All values below are estimates from a machine-learned model of what the named method would give, not calculations or measurements. Some random noise has been added.

Entry for Tl(0001)/TiC(001) (rock salt structure) with 3/4 ML of oxygen between film and substrate (remark: not checked against measurements): ML-estimated r²SCAN interfacial work of separation = about 0.4 J/m^2.
Within ML-estimated r2SCAN+rVV10, the separation energy per unit area (after relaxation, impurity kept on the side that minimizes the energy) for an interface holding 5.3 carbon atoms per square nanometre between NiAl(110) and K-terminated KMgF3(001) (cubic perovskite structure) (remark: this method failed a lab check: a work of adhesion's change between two substrates) comes to 0.45 J/m^2.
The ML-estimated r2SCAN+rVV10 functional places the interfacial work of separation (both surfaces relaxed, impurity retained by the one that binds it more strongly) for NiAl(110) on MgF2(110) (rutile structure) with chromium at 11.4 atoms per nm² where the two meet (remark: this method failed a lab check: a work of adhesion's change between two substrates) at 0.92 J/m^2.
Turning to the Pb(111)/MgO(110) (rock salt structure) junction incorporating a sheet density of 2.7e14 carbon atoms per cm² (remark: not checked against measurements), the ML-estimated r²SCAN relaxed interfacial work of separation amounts to 0.58 J/m^2.
Property: relaxed work of separation (impurity left on the energetically preferred surface); system: Na2O(111) (antifluorite structure) covered first with 3.3e14 atoms/cm² of sulfur and then with Tl(0001) (remark: not checked against measurements); ML-estimated r²SCAN value: about 0.4 J/m^2.
In the ML-estimated r2SCAN+rVV10 description of the Rh(001)-on-ScPO4(100) (zircon structure) interface carrying nitrogen at an areal density of 7.0 nm^-2 (remark: this method failed a lab check: a work of adhesion's change between two substrates), the relaxed work of adhesion is about 0.9 J/m^2.
For a film of Al(111) on B-terminated TaB2(0001) (aluminium diboride structure) with magnesium at an areal density of 12.1 nm^-2 at the interface (remark: not checked against measurements), the relaxed separation energy per unit area expected from ML-estimated r²SCAN is 1.75 J/m^2.
Estimated relaxed work of separation for the Ni(001)/ZrO2(-111) (baddeleyite structure) junction incorporating fluorine at 1/2 monolayer coverage (remark: not checked against measurements) (ML-estimated r²SCAN): 1.6 J/m^2.
What does ML-estimated r²SCAN give for the work of separation (relaxed separated slabs minus the joined interface, per unit area, with the impurity on its preferred side) of the interface between Na(110) and TiO2-terminated SrTiO3(001) (cubic perovskite structure) containing chlorine at 8.2 atoms per nm² (remark: not checked against measurements)? 1.65 J/m^2.
We consider MoC(10-10) (tungsten carbide structure) coated with Au(111), with a sheet density of 1.3e15 nitrogen atoms per cm² at the boundary (remark: this method has passed no lab check, and failed one on pairs that react), for which the ML-estimated r2SCAN+rVV10 relaxed work of adhesion is 0.4 J/m^2.
The ML-estimated r²SCAN relaxed work of separation for In(101) on SrMoO3(110) (cubic perovskite structure) with sulfur at 0.58 monolayer coverage trapped beneath the film (remark: not checked against measurements) is 1.0 J/m^2.
The work of separation (relaxed separated slabs minus the joined interface, per unit area, with the impurity on its preferred side) obtained with ML-estimated r²SCAN for the Os(0001)-on-BeO(11-20) (wurtzite structure) interface carrying oxygen at a coverage of 2/3 ML (remark: not checked against measurements) is 0.18 J/m^2.
If ML-estimated r²SCAN is used for the interface between Li(110) and Mo2C(111) (ζ-Fe2N structure) containing 7.1 atoms of carbon per square nanometre (remark: not checked against measurements), the resulting work of separation (relaxed separated slabs minus the joined interface, per unit area, with the impurity on its preferred side) is 2.43 J/m^2.
